crystal; space group; method; remark; result
a-Al0.8P0.2O1.7–Ge7Sn interface; -; ML-r2SCAN with hybrid band edges; "a learned potential made the glass; this method failed a lab check"; conduction-band offset ΔE_c (Al0.8P0.2O1.7 minus Ge7Sn) 3.8 eV
fcc Pd (110)/orthorhombic BaTiO3 (100) stack; -; ML-r2SCAN+rVV10 with HSE06 band edges; this method failed a lab check; electron injection barrier 0.6 eV
cubic BaF2 (110) on a rhombohedral PrAlO3 (0001) substrate; -; ML-r2SCAN+rVV10 with HSE06 band edges; 4f levels left out; valence-band edge of BaF2 above that of PrAlO3 -2.4 eV
BaFe6O10; P2_1/c, #14; ML-HSE06; -; optical dielectric constant 4.9